- PtNb2Y8 (C2/m): ML-DFT-r2SCAN plasma energy ħω_p 1.84 eV
- amorphous Zn37Ga26Sb21Zr16 oxide: ML-r2SCAN+rVV10 (remark: a learned potential made the glass) E 107 GPa
- TiCu3O4 (P21/c): ML-r2SCAN+U (remark: without LO-TO splitting) highest phonon wavenumber at q = 0 (without LO–TO splitting) 739 cm^-1
- Bi2Te2Se (0001) grown on SrCO3 (001): ML-r2SCAN+rVV10 with HSE06 band edges Ev(Bi2Te2Se) - Ev(SrCO3) 0.80 eV
- amorphous Ga11Ge15Te26Se48 (at.%): ML-r2SCAN+rVV10 (remark: a learned potential made the glass) density 4.78 g cm⁻³
- interface of Hg0.375Cd0.25Mg0.375S with In0.125Al0.875As (substrate: InP(110)): ML-HSE06 + spin-orbit coupling (remark: this method failed a lab check) Ev(Hg0.375Cd0.25Mg0.375S) - Ev(In0.125Al0.875As) -1.07 eV
- Bi in Ag at 600 K: ML-DFT-r2SCAN free energy change per solute atom on segregation from the bulk to grain boundaries -0.33 eV
- Zn4TeSe3 (R3m), Se vacancy: ML-r2SCAN with HSE06 band edges (remark: further charges may be stable) (−1/0) CTL above the VBM 1.28 eV
- rocksalt FeO, N substitutional on O: ML-r2SCAN with HSE06 band edges (remark: further charges may be stable) (−1/0) CTL above the VBM 0.81 eV
- Hf2PTe (P63/mmc): ML-DFT-PBEsol resistivity ρ at 300 K 25.8 μΩ-cm
- interface of SrHfO3 with CaSnO3 (substrate: KTaO3(001)): an ML model of a dielectric-dependent hybrid + spin-orbit coupling (remark: this method failed a lab check) Ec(CaSnO3) - Ec(SrHfO3) -1.84 eV
- NbIr3–GaAs (110) interface: ML-DFT-r2SCAN energy per unit interface area 1.21 J m⁻²
- InIr5Mg2Si2 (100) (P4/mbm): ML-RPBE carbon adsorption energy calculated with the RPBE functional 2.02 eV
- Ba(110) on Sr2TiO4(001) (K2NiF4 structure): ML-r2SCAN+rVV10 (remark: this method failed a lab check) ideal work of separation 0.91 J m⁻²
- RhRuNdAs2 (001) (P4/nmm): ML-DFT-r2SCAN surface formation energy 1.18 J m⁻²
- PdMgHfN2O10 (Pbcn): ML-r2SCAN+rVV10 G-modulus 30.5 GPa
- Sr2YVO6 (I4/m): ML-DFT-r2SCAN hole effective mass mh* 2.91 m_0
- SnIrMgLi (F-43m): ML-DFT-r2SCAN plasma energy ħω_p 6.77 eV
- Fe2Ni24Sn7Ge9 (P4/mmm): ML-r2SCAN+rVV10 estimated electronic band gap 0.00 eV
- Ag3Hg3S (P21/m): ML-DFT-r2SCAN resistivity ρ at 300 K 34.7 μΩ-cm
- Cu2PaNpK2S6 (Cmcm), Co substitutional on Cu: ML-DFT-HSE06 (remark: further charges may be stable) (0/+1) CTL above the VBM 0.77 eV
- Sn4Te3S (Pm), temperature: 300: ML-r2SCAN+rVV10 direction-averaged phonon thermal conductivity of the isotopically pure crystal at 300 K from the Boltzmann transport equation with r2SCAN 1.14 W m⁻¹ K⁻¹
- MgI2 (0001) on top of BaO (100): ML-r2SCAN+rVV10 (remark: this method failed a lab check) ideal work of separation 0.23 J m⁻²
- MgSiAsP (Cc), Hg substitutional on As: ML-r2SCAN with HSE06 band edges (remark: further charges may be stable) (−1/0) CTL above the VBM 1.23 eV